Machine-learning estimates (not first-principles results)

CsSrCd3TcO8 (Cmmm) was studied in ML-HSE06, where its estimated band gap equals 1.47 eV.
Within ML-r²SCAN+rVV10, AgMgInS3 (C2221) is found to have an estimated band gap of 1.62 eV.
Within ML-r2SCAN, a (101)-oriented YCu2Al4 surface (Pnma) is found to have a workfunction of 4.01 eV.
Within ML-r2SCAN, Ti4Co5Ni (P4/mmm) is found to have a bulk modulus of 169 GPa.
LiMgBr3 (Pnma) was studied in ML-r2SCAN, where its bulk modulus equals 28.1 GPa.
bilayer TaRhTe4 was studied in ML-r²SCAN+rVV10 (remark: this method failed a lab check), where its work of separation equals 0.356 J m-2.
the junction between In0.3125Ga0.6875As0.75Sb0.25 and Al0.4375In0.5625As on InP(110) was studied in ML-HSE06+SOC (remark: this method failed a lab check), where its electron barrier from In0.3125Ga0.6875As0.75Sb0.25 into In0.5625Al0.4375As equals 0.29 eV.
The v(S) defect in Rb2ZnTiS4 (Fddd) was studied in ML-DD-RSH-CAM (remark: further charges may be stable), where its transition level ε(0/+) measured from the VBM equals 2.62 eV.